Output of a DFT surrogate

ML-r²SCAN+rVV10 run on amorphous Ta0.7Ga0.23W0.07O2.305 (remark: a learned potential made the glass) finished: ΔEf = -2.8 eV per atom
ML-r²SCAN+rVV10 run on amorphous Si96La4 oxide (remark: a learned potential made the glass) finished: ΔEf = -3.0 eV per atom
ML-r²SCAN+rVV10 run on amorphous TeBZrAlOxNy (Te:B:Zr:Al = 63:28:5:4, O:N = 60:40) (remark: a learned potential made the glass) finished: ΔEf = -1.1 eV per atom
ML-r²SCAN+rVV10 run on amorphous Sr0.18C0.69H0.13 (density 2.788 g/cm³) (remark: a learned potential made the glass) finished: ΔEf = 0.1 eV per atom
ML-r²SCAN+rVV10 run on amorphous La0.61Al0.32Si0.07O1.535 (remark: a learned potential made the glass) finished: ΔEf = -3.5 eV per atom
ML-r2SCAN meta-GGA run on amorphous Mo0.23Ge0.71Si0.06 (remark: a learned potential made the glass) finished: ΔEf = 0.2 eV per atom
ML-r²SCAN+rVV10 run on amorphous POxNy (O:N = 65:35) (remark: a learned potential made the glass) finished: ΔEf = -1.7 eV per atom
ML-r²SCAN+rVV10 run on amorphous Si56Cu26B12Ba6 oxide (remark: a learned potential made the glass) finished: ΔEf = -2.6 eV per atom